Estimated by a model fitted to DFT

surrogate r2SCAN+rVV10 predicts that CoSn (20-21) covered by MoC (11-20) has a work of separation of 3.33 J/m². surrogate r2SCAN+rVV10 gives a Ba (110) coating on WB (110) (α-MoB type) (remark: this method has passed no lab check, and failed one on pairs that react) a work of separation of 2 J/m².